La vacancy in Sc3LaO6 (R3) (in the growth that favours it most) was studied in ML-r2SCAN with HSE06 band edges (remark: further charges may be stable), where its defect formation energy at mid-gap equals 0.07 eV.
Within ML-r2SCAN+rVV10, MgPd(111) grown on Y₃TaO₇(100) (remark: this method failed a lab check) is found to have a work of separation of 1.47 J m-2.
Zn₂P₂S₆ (R-3, no. 148) was studied in ML-r2SCAN and r2SCAN+rVV10, where its ε∞ equals 6.20.
SiO₂–Al₂O₃–Y₂O₃–Sc₂O₃ glass (71 mol% SiO₂, 16.8 mol% Al₂O₃, 7.7 mol% Y₂O₃, 4.5 mol% Sc₂O₃) was studied in ML-r2SCAN meta-GGA (remark: a learned potential made the glass), where its predicted E_gap (incl. tail states) equals 4.53 eV.
Within ML-r2SCAN+rVV10, SiO₂–GeO₂–Y₂O₃ glass (64 mol% SiO₂, 34.5 mol% GeO₂, 1.5 mol% Y₂O₃) (remark: a learned potential made the glass) is found to have a density (d) of 2.81 g/cm^3.
Within ML-r2SCAN meta-GGA, amorphous Si63Al37 oxynitride with 39% N (remark: a learned potential made the glass) is found to have a ΔEf of -2.17 eV/atom.
the interface of InₓGa₁₋ₓAs (x = 0.625) with InAs₁₋ₓPₓ (x = 0.75), coherently strained to (001)-oriented In₀.₃₇₅Al₀.₆₂₅As was studied in ML-HSE06 + spin-orbit coupling (remark: this method failed a lab check), where its ΔEc (second layer relative to the first layer) equals 0.25 eV.
Pt₃Pd/a-SiO₂ was studied in ML-r2SCAN meta-GGA (remark: a learned potential made the glass), where its work of separation W_sep without relaxation equals 0.43 J m-2.
A (111)-oriented surface of Fe₂₃Si₆ (iron silicide) (Fm-3m, no. 225) was studied in ML-r2SCAN meta-GGA, where its work function equals 4.16 eV.
Li(100) grown on YSe(100) was studied in ML-r2SCAN+rVV10 (remark: this method failed a lab check), where its work of separation equals 0.76 J m-2.
WC(10-11) grown on SnO₂(100) was studied in ML-r2SCAN+rVV10 (remark: this method failed a lab check), where its work of separation equals 3.20 J m-2.
Hf₈In₂Ga₂Au₃ intermetallic (P-1, no. 2) was studied in ML-r2SCAN, quasi-harmonic to first order, where its mean linear thermal expansion coefficient at 300 K from r2SCAN equals 9.5 ppm/K.